Machine-learning estimates, not calculations

Ni(111) on TiO2(100) (rutile structure) was studied in ML-estimated r2SCAN+rVV10 (remark: this method failed a lab check: a work of adhesion's change between two substrates), where its ideal work of separation (W_sep) equals 1.05 J/m². Within ML-estimated r2SCAN+rVV10, Al(100) covered by Ti2GaN(10-10) is found to have a separation work of 1.75 J/m². Within ML-estimated r2SCAN+rVV10, CoSi(100) covered by Sr3SnO(110) is found to have a separation work of 1.48 J/m². La2GeI2(0001) covered by Ni2Si(100) was studied in ML-estimated r2SCAN+rVV10 (remark: this method failed a lab check: work of separation), where its separation work equals 0.66 J/m². Within ML-estimated r2SCAN+rVV10, BaZnF4(010) covered by TiAl(110) (remark: this method failed a lab check: work of separation) is found to have a separation work of 0.73 J/m². P-3m1 Ta2C(01-11) on P6/mmm HfB2(11-20) was studied in ML-estimated r2SCAN+rVV10, where its separation work equals 4.39 J/m². WSe2(0001) covered by hexagonal ZnS(0001)A [4H polytype] was studied in ML-estimated r2SCAN+rVV10, where its separation work equals 0.22 J/m². Within ML-estimated r2SCAN+rVV10, the CuPd(110)/LaPO4(010) interface (remark: this method failed a lab check: a work of adhesion's change between two substrates) is found to have an ideal work of separation (W_sep) of 0.74 J/m². P63/mmc Hf(10-10) on Fm-3m Yb(100) was studied in ML-estimated r2SCAN+rVV10, where its separation work equals 2.12 J/m². BaGeO3(001) covered by CuRhO2(01-12) was studied in ML-estimated r2SCAN+rVV10, where its separation work equals 1.37 J/m². Bi2TeO6(010) covered by FePt(101) was studied in ML-estimated r2SCAN+rVV10 (remark: this method failed a lab check: work of separation), where its separation work equals 1.39 J/m². AlInAs2(100) [zincblende (110)] covered by Ta(110) was studied in ML-estimated r2SCAN+rVV10 (remark: this method failed a lab check: work of separation), where its separation work equals 2.73 J/m². Within ML-estimated r2SCAN+rVV10, Ni2Si(101) covered by Ta5B6(010) is found to have a separation work of 5.32 J/m². Fm-3m CaO(100) on P21/c Ba3P14(010) was studied in ML-estimated r2SCAN+rVV10, where its separation work equals 0.36 J/m². Within ML-estimated r2SCAN+rVV10, tetragonal HfO2(001) covered by YH2(110) (remark: this method failed a lab check: work of separation) is found to have a separation work of 1.81 J/m². InF3(01-12) covered by PrB6(111) was studied in ML-estimated r2SCAN+rVV10 (remark: this method failed a lab check: work of separation), where its separation work equals 0.9 J/m². YPt2(111) covered by NbC(100) was studied in ML-estimated r2SCAN+rVV10, where its separation work equals 2.58 J/m². Within ML-estimated r2SCAN+rVV10, P4/mmm TiAlN2(110) [rock salt (100)] on Fm-3m CsF(100) (remark: this method failed a lab check: work of separation) is found to have a separation work of 0.89 J/m². Ca(111) on SiO2(110) (rutile structure) was studied in ML-estimated r2SCAN+rVV10 (remark: this method failed a lab check: a work of adhesion's change between two substrates), where its ideal work of separation (W_sep) equals 1.64 J/m². Within ML-estimated r2SCAN+rVV10, NiSi3P4(100) covered by KBr(100) is found to have a separation work of 0.23 J/m². Within ML-estimated r2SCAN+rVV10, Fm-3m GdSb(100) on Fm-3m SrS(100) (remark: this method failed a lab check: work of separation) is found to have a separation work of 1.27 J/m². Within ML-estimated r2SCAN+rVV10, Pnma Sr3GeO(100) on Ama2 Sr2GeSe4(100) is found to have a separation work of 1.35 J/m². Y(0001) on RhSi(001) (FeSi structure) was studied in ML-estimated r2SCAN+rVV10 (remark: this method has passed no lab check, and failed one on pairs that react), where its ideal work of separation (W_sep) equals 3.4 J/m². Within ML-estimated r2SCAN+rVV10, LaCd(111) covered by Ta4N5(001) is found to have a separation work of 2.23 J/m².